Machine-learning estimates, not calculations

compound  method  interface separation energy [J/m2]
CdSiAs2(101) [I-42d] covered by Ba2ZnN2(110) [I4/mmm]  estimated r2SCAN+rVV10  0.73